Estimates, from a fitted model

Table. ML-estimated elastic constant C44 [GPa].
Co$_{3}$Ge [Pm$\bar{3}$m, no. 221] | 82
Ti0.75Cd0.25O2 | 62
Rb$_{2}$PtBr$_{6}$ (rubidium hexabromoplatinate) | 8.4
Tl$_{0.4}$K$_{1.6}$O$_{3}$ | 9.7
SmCoRh$_{2}$ClO$_{5}$ | 35.0
Yb0.59Ta0.41 | 27.9
Fe$_{0.48}$Ti$_{2.52}$O$_{4}$ | 80
HfMn$_{0.06}$Fe$_{0.94}$S$_{3}$ | 23.0
K$_{1.25}$Cs$_{0.75}$C$_{3.025}$ | 3.61
Ni$_{0.9}$Y$_{0.1}$ | 81
CuI$_{3}$Li | 7.0
Fe$_{0.8}$Cu$_{0.2}$ | 101
PbCu$_{4}$ | 43.8
Tb$_{2}$Zr$_{2}$O$_{7}$ | 92
Ce$_{0.55}$La$_{0.45}$ | 18.2
Tl2SCl6 | 10.6
Mg$_{0.57}$Fe$_{0.43}$O | 99
Ho$_{2}$Be$_{3}$N$_{4}$ | 125
BaSm2Cl2O9 | 22.1
strontium lanthanum manganese phosphide (SrLaMn2P3) | 40.4
K$_{2}$SBr$_{6}$ [Fm$\bar{3}$m, no. 225] | 9.6
Al$_{41}$V$_{8}$ | 76
CoCd3 | 40.0
BaCo(CO$_{3}$)$_{2}$ | 21.3
V$_{8}$C$_{9}$ | 188
LuCr2CBr2 | 15.9
Sr3In | 15.0
CsC4.8B3.2 | 31.7
Mo$_{0.75}$CW$_{0.25}$ [P$\bar{6}$m2, no. 187] | 287
Y$_{0.05}$Ho$_{0.95}$PO$_{4}$ | 75
Ti$_{3}$Si | 67
Ta$_{3}$Si | 100